Output of a DFT surrogate for materials that may not exist (not calculations).

## NaGaSb<sub>4</sub> (Pnma)
ML-G0W0 with spin-orbit coupling results
predicted band gap: 0.67 eV

## BaCaZr<sub>2</sub>O<sub>6</sub> (Cmmm)
ML-DFT-HSE06 results
predicted band gap: 4.65 eV

## CaTi<sub>2</sub>S<sub>5</sub> (C2/c)
ML-GW (G0W0 from r2SCAN) results
predicted band gap: 1.29 eV

## Cu<sub>2</sub>CdGeO<sub>4</sub> (C2/c)
ML-DFT-HSE06 results
predicted band gap: 1.64 eV

## Cu<sub>3</sub>Ag<sub>3</sub>F<sub>10</sub> (P-3)
ML-DFT-HSE06 results
predicted band gap: 0.00 eV

## Hf3U2ZnO11 (P-31m)
ML-DFT-HSE06 results
predicted band gap: 2.68 eV

## CsNaZnH<sub>4</sub> (P2<sub>1</sub>/m)
ML-DFT-HSE06 results
predicted band gap: 4.91 eV

## Cr<sub>5</sub>S<sub>2</sub>Se<sub>6</sub> (C2/m)
ML-DFT-HSE06 results
predicted band gap: 0.00 eV